Rough figures, taken from calculations and perturbed at random

* m-HfO2, In-on-Hf substitution and a vacancy on the O sublattice on neighbouring sites: approximate HSE06 transition level above valence band (+1/-1) 3.24 eV
* HfZrO4 [Pc], F on O's site next to Sr on Hf's site, an ordered alloy: approximate HSE06 (remark: the host may rearrange around F_O–Sr_Hf(+2); the host may rearrange around F_O–Sr_Hf(+1)) transition level for +2/+1 relative to the VBM 0.41 eV
* monoclinic ZrO2, Al on Zr's site: approximate HSE06 (remark: the host may rearrange around Al_Zr(+1)) location of ε(+1/0) above the valence band edge 0.25 eV
* bulk 2H-MoS2, complex of substitutional Se on the S sublattice and a V_S vacancy: approximate HSE06 (remark: Se_S–v_S(-1) has its parts in two layers) position of the 0/-1 level above the VBM 0.78 eV
* rhombohedral perovskite LaAlO3, F_O-V_O pair: approximate HSE06 +2/+1 level relative to the VBM 3.61 eV
* β-Si3N4 [P63/m], extra, interstitial O atom beside a C_Si substitution: approximate HSE06 (remark: C_Si–O_i(-4) can rearrange into a lower defect; some electrons of C_Si–O_i(-4) may be the host's own; C_Si–O_i(-4) may not be converged; C_Si–O_i can rearrange into a lower defect) -2/-4 ionization level above the VBM 5.1 eV
* rutile SnO2 [P42/mnm], vacant Sn site: approximate HSE06 (remark: the host may rearrange around v_Sn(-1); v_Sn can rearrange into a lower defect) ε(-1/-3) − E_V 2.62 eV
* rutile GeO2 [P42/mnm], one N atom in place of a host O atom paired with the Ga-on-Ge substitution at nearest-neighbour distance: approximate HSE06 ε(-1/-2) referenced to the valence band edge 3.15 eV
* silicon, Ge_Si-Cu_i complex: approximate HSE06 transition level for +1/0 relative to the VBM 1.69 eV
* monoclinic Ga2O3, complex of an Al_Ga substitution and Mg substituting for Ga: approximate HSE06 0/-1 thermodynamic level (from VBM) 0.77 eV
* hafnon, HfSiO4, complex of Al replacing a Si atom and an Al_Si substitution: approximate HSE06 (remark: the host may rearrange around Al_Si–Al_Si(+2); the host may rearrange around Al_Si–Al_Si(+1)) thermodynamic +2/+1 level above the valence band 0.07 eV
* bixbyite Sc2O3, nearest-neighbor pair of the O vacancy and Si replacing a Sc atom: approximate HSE06 +2/+1 level relative to the VBM 3.97 eV
* 4H-SiC [P63mc], single P atom replacing C in the first coordination shell of O at an interstitial site: approximate HSE06 (remark: P_C–O_i(+1) is lower with its parts further apart; at or just beyond a band edge in HSE06) transition level above valence band (+3/+1) 0.13 eV
* cubic Y2O3 [Ia-3], 1NN complex of Si at a site normally held by Y with the Ca_Y substitutional defect: approximate HSE06 transition level for +1/0 relative to the VBM 1.05 eV
* α-Al2O3, C on the O site paired with Ga at an Al site: approximate HSE06 (remark: C_O–Ga_Al(+6) may not be converged; C_O–Ga_Al(+4) may not be converged) thermodynamic +6/+4 level above the valence band 1.03 eV
* bulk 2H-WSe2, first-neighbour pair formed by substitutional Mo on the W site and the Cl-on-Se substitution: approximate HSE06 thermodynamic +1/0 level above the valence band 0.96 eV
* A-La2O3, N on O's site next to Zr on La's site: approximate HSE06 (remark: the host may rearrange around N_O–Zr_La(+5); N_O–Zr_La(+5) may not be converged) location of ε(+5/+3) above the valence band edge 1.83 eV
* cubic diamond (C), Sn at a site normally held by C as a nearest neighbour of a single S atom replacing C: approximate HSE06 (remark: S_C–Sn_C(0) has rearranged away from the named sites; the host may rearrange around S_C–Sn_C(0); S_C–Sn_C(0) may not be converged) ε(+1/0) referenced to the valence band edge 2.58 eV
* c-BN, nearest-neighbour configuration of O substituting for N and the O-on-N substitution: approximate HSE06 thermodynamic charge transition level (+2/0) from the valence band 3.38 eV
* zinc-blende InP [F-43m], P_In-Zn_In complex: approximate HSE06 0/-1 charge-state transition energy above the VBM 1.45 eV
* α-quartz SiO2, complex of germanium substituting for silicon and a Hf_Si substitution: approximate HSE06 0/-1 charge-state transition energy above the VBM 6.5 eV
* fluorite CaF2, nearest-neighbour pair of Na on the Ca sublattice and a vacancy left by a missing Ca atom: approximate HSE06 (remark: the host may rearrange around Na_Ca–v_Ca(0); the host may rearrange around Na_Ca–v_Ca(-1)) 0/-1 level, VBM-referenced 0.97 eV
* wurtzite AlN [P63mc], Mg at a site normally held by Al as a nearest neighbour of Ge on the Al sublattice: approximate HSE06 transition level for 0/-2 relative to the VBM 5.17 eV
* cubic BAs, interstitial H: approximate HSE06 (0/-1) level measured from the valence band maximum 0.29 eV